ML-HSE06 + SOC gives the In₀.₃₁₂₅Ga₀.₆₈₇₅As₀.₇₅P₀.₂₅/AlₓGa₁₋ₓSb (x = 0.25) heterojunction on GaAs(001) (remark: this method failed a lab check) a CBO (Al₀.₂₅Ga₀.₇₅Sb relative to In₀.₃₁₂₅Ga₀.₆₈₇₅As₀.₇₅P₀.₂₅) of 0.27 eV.

ML-HSE06 + SOC predicts that the InₓGa₁₋ₓAs (x = 0.9375)/InₓAl₁₋ₓAs (x = 0.4375) heterojunction on GaSb(110) (remark: this method failed a lab check) has a CBO (In₀.₄₃₇₅Al₀.₅₆₂₅As relative to In₀.₉₃₇₅Ga₀.₀₆₂₅As) of 0.51 eV.

ML-HSE06 + SOC gives the InₓGa₁₋ₓAs (x = 0.625)/GaAs₁₋ₓSbₓ (x = 0.0625) heterojunction on In₀.₂₅Al₀.₇₅As(001) (remark: this method failed a lab check) a CBO (GaAs₀.₉₃₇₅Sb₀.₀₆₂₅ relative to In₀.₆₂₅Ga₀.₃₇₅As) of 0.33 eV.

ML-HSE06 + SOC predicts that the GaAs₁₋ₓSbₓ (x = 0.5)/In₀.₂₅Al₀.₇₅As₀.₈₁₂₅P₀.₁₈₇₅ heterojunction on GaAs(001) (remark: this method failed a lab check) has a CBO (In₀.₂₅Al₀.₇₅As₀.₈₁₂₅P₀.₁₈₇₅ relative to GaAs₀.₅Sb₀.₅) of -0.06 eV.